Estimates for ideal, clean interfaces

Crystal & Functional & Remark & Work of separation W$_{sep}$ [J/m2] \\
\hline
orthorhombic ZrGeTe$_{4}$ (010) covered by anti-ThCr2Si2-type Gd$_{2}$BiO$_{2}$ (001) & ML-predicted r²SCAN+rVV10 & this method failed a lab check: work of separation & 2.02 \\
R-3m CuGaO2(01-12) on F-43m GaP(110) & ML-predicted r²SCAN+rVV10 & - & 0.51 \\
Immm V3B4(001) on F-43m InSb(110) & ML-predicted r²SCAN+rVV10 & this method failed a lab check: work of separation & 2.25 \\
Al (111) on top of PbWO$_{4}$ (001) & ML-predicted r²SCAN+rVV10 & this method failed a lab check: a work of adhesion's change between two substrates & 0.95 \\
cubic Nb$_{3}$Sn (111) covered by B2 PrCd (100) & ML-predicted r²SCAN+rVV10 & - & 2.71 \\
P213 PdGa(110) on F-43m LiZnN(110) & ML-predicted r²SCAN+rVV10 & this method failed a lab check: work of separation & 2.03 \\
cubic TiC (100) covered by cubic TmMg (100) & ML-predicted r²SCAN+rVV10 & - & 2.55 \\
K (110) on top of BaWO$_{4}$ (101) & ML-predicted r²SCAN+rVV10 & this method failed a lab check: a work of adhesion's change between two substrates & 0.63 \\
P6/mmm SrAg5(0001) on P4/nmm InBi(102) & ML-predicted r²SCAN+rVV10 & - & 1.27 \\
hcp Er (0001) covered by L12-ordered CuAu$_{3}$ (111) & ML-predicted r²SCAN+rVV10 & - & 3.44 \\
Im-3m V(100) on P63/mmc InSe(0001) & ML-predicted r²SCAN+rVV10 & this method failed a lab check: work of separation & 1.94 \\
Rh (111) on top of corundum-type Ga$_{2}$O$_{3}$ (11−20) & ML-predicted r²SCAN+rVV10 & this method failed a lab check: a work of adhesion's change between two substrates & 1.75 \\
cubic PbTe (100) covered by tetragonal Ir$_{3}$Si (001) & ML-predicted r²SCAN+rVV10 & this method failed a lab check: work of separation & 2.17 \\
I41/amd Sn(100) on Pnma LaAsTe(001) & ML-predicted r²SCAN+rVV10 & this method failed a lab check: work of separation & 0.85 \\
tetragonal TmOI (001) covered by kesterite-type Cu$_{2}$ZnSnS$_{4}$ (100) & ML-predicted r²SCAN+rVV10 & - & 0.13 \\
P-6m2 WC(11-20) on C2/m AlNbO4(20-1) & ML-predicted r²SCAN+rVV10 & this method failed a lab check: work of separation & 1.22 \\
half-Heusler NdPdBi (110) covered by cubic LaSb (100) & ML-predicted r²SCAN+rVV10 & this method failed a lab check: work of separation & 1.26 \\
cubic ZrO$_{2}$ (111) covered by cubic SrHg (111) & ML-predicted r²SCAN+rVV10 & this method failed a lab check: work of separation & 0.95 \\
tetragonal BaTiO$_{3}$ (100) covered by body-centered cubic Li (110) & ML-predicted r²SCAN+rVV10 & this method failed a lab check: work of separation & 1.9 \\
tetragonal Cu$_{2}$ZnSiTe$_{4}$ (110) covered by cubic ScPt (110) & ML-predicted r²SCAN+rVV10 & this method failed a lab check: work of separation & 1.25 \\
Im-3m W(110) on Pm-3m KTaO3(110) & ML-predicted r²SCAN+rVV10 & this method failed a lab check: work of separation & 1.79 \\
fcc Cu (111) covered by tetragonal V$_{8}$N (110) & ML-predicted r²SCAN+rVV10 & - & 3.5 \\
Pm-3m AuZn(110) on Pm-3m PaIr3(100) & ML-predicted r²SCAN+rVV10 & - & 3.59 \\
Pm-3m SrTl(111) on I4/mcm Ta2Ni(110) & ML-predicted r²SCAN+rVV10 & - & 2.56 \\